Estimates for ideal, clean interfaces

- monoclinic Pd5B2 (100)/cubic LaRh2 (110) interface: ML-predicted r2SCAN+rVV10 work of separation (WoS) 3.39 J/m²
- tetragonal CoPt (001)/monoclinic NbTe2 (10-1) interface: ML-predicted r2SCAN+rVV10 work of separation (WoS) 1.77 J/m²
- I-42d CuInSe2(101) on C2/c Ba2ZnO3(010): ML-predicted r2SCAN+rVV10 work of separation (WoS) 0.53 J/m²
- Rh (111)/Al-ended LiAlO2 (101): ML-predicted r2SCAN+rVV10 (remark: this method failed a lab check: a work of adhesion's change between two substrates) interfacial cleavage energy 1.56 J/m²